Predictions of a model fitted to DFT for real and hypothetical materials (not calculations)

When NbRuMn [Pnma] is calculated with ML-DFT (r2SCAN), the intraband plasma frequency is 2.20 eV.

We ran ML-DFT (r2SCAN) on a (100) slab of BiMnSn₂Te₅ [P2₁] and found that its electron work function is 4.83 eV.

We ran ML-r²SCAN+rVV10 on diamond-structured C(001) with a Pd(111) overlayer (remark: this method failed a lab check) and found that its work of separation (WoS) is 3.64 J/m^2.

When Na at the Ca position in olivine-type Ca₂GeO₄ is calculated with ML-r²SCAN with HSE06 band edges (remark: further charges may be stable), the (−1/0) CTL above the VBM is 1.70 eV.

When BaLaTi₂O₆ [P4/mmm] is calculated with ML-r²SCAN+U (remark: without LO-TO splitting), the highest phonon wavenumber at q = 0 (without LO–TO splitting) is 680 1/cm.

When a (201̄) slab of AlSe₄ [C2/c] (from the bulk band edges) is calculated with ML-r²SCAN+rVV10, the VBM depth below vacuum is 5.33 eV.

When a (010) slab of La₄GeTe₃ [Cmmm] is calculated with ML-DFT (r2SCAN), the O adsorption energy (r2SCAN) is -1.56 eV.

We ran ML-r²SCAN+U on Ni₂Si(P₂O₇)₂ [C2/c] (at 300 K) and found that its lattice thermal conductivity κ_pure of isotopically pure material is 3.05 W/mK.

When P63/mmc Hf(0001) on Pna21 BeSiN2(010) is calculated with ML-r²SCAN+rVV10 with HSE06 band edges (remark: this method failed a lab check), the n-type SBH is 2.92 eV.

When Ca₄O(AsO₄)₂ [P1̄] is calculated with ML-r²SCAN and HSE06, the total (electronic + ionic) dielectric constant is 9.8.

When Ba₃AgN [Pm3̄m] is calculated with ML-DFT (r2SCAN), the compression modulus is 30.3 GPa.

When IrAsSe [Pca2₁] is calculated with ML-DFT (r2SCAN), the electron effective mass is 0.53 m0.